# Approximate values from a learned model for real and hypothetical materials (not simulated directly)

Within ML-HSE06+D3, the neutral v_S defect in Y2Te2S (#71) (at the S-rich extreme) is found to have an E_f of 4.77 eV.

Within ML-r2SCAN+rVV10 with HSE06 band edges, an In(001) contact to 1L ZrNCl (remark: this method failed a lab check) is found to have an electron injection barrier of 0.18 eV.

an amorphous SiO2/HfO2 gate stack with 75% Sn–25% Zr oxide dipole layer was studied in ML-r2SCAN (remark: a learned potential made the glass; this method failed a lab check; the HfO2 is largely crystalline), where its ΔVT equals -0.057 V.

the Hf2ZnPb(010) surface (#63) was studied in ML-r2SCAN, where its specific surface energy equals 0.65 J/m2.

Within ML-r2SCAN+U and HSE06, TlVO(AsO4) (P21/c) is found to have an εs of 15.7.

The N_S defect in PtS2 (#166) was studied in ML-r2SCAN+rVV10 with HSE06 band edges (remark: further charges may be stable), where its (0/−) acceptor level above the valence band equals 1.43 eV.

Within ML-r2SCAN, Mg2Zr3Rh3 (P63/mcm) is found to have an elastic shear modulus of 35.8 GPa.

Within ML-r2SCAN, AlRh3Au3N (#12) is found to have a plasma energy ħω_p of 3.94 eV.

VB on Ga2AsP(110) was studied in ML-r2SCAN with HSE06 band edges (remark: this method failed a lab check), where its electron injection barrier equals 0.91 eV.

Within ML-r2SCAN+U, La2O3 (#12) is found to have a K0 of 118 GPa.

Within ML-r2SCAN+U+rVV10, Nb3VH8C4O20 (#2) is found to have an enthalpy of formation of -1.77 eV/atom.

Within ML-r2SCAN, PtSn4 on Ge(111) is found to have an interfacial energy of 0.55 J/m2.

Vanadium incorporated on the Mg sublattice in MgSiN2 (#33) was studied in ML-HSE06 (remark: further charges may be stable), where its (0/−) acceptor level above the valence band equals 4.64 eV.

Within ML-r2SCAN, crystalline Hf3TiC4 deposited on ZrO2 (remark: a learned potential made the glass; this method failed a lab check) is found to have a WF_eff of 4.57 eV.

Within an ML model of the study of a defect (r2SCAN, against HSE06's band edges), the F_O defect in Sc2O3 (#70) (remark: further charges may be stable) is found to have an energy of formation of the defect with the Fermi energy at the gap centre, in the growth limit that favours it of -1.66 eV.

CsLi2P (#67) (temperature: 300) was studied in ML-r2SCAN+rVV10, where its lattice contribution to the thermal conductivity at 300 K (directional average, single isotope per element, r2SCAN + BTE) equals 2.08 W/(m·K).